formula	symmetry	functional	result
La11Co5In	C2/m	ML-r²SCAN	plasma energy 2.01 eV
amorphous Ge25As8Te43Se24	-	an ML model of a learned potential	density ρ 4.87 g cm⁻³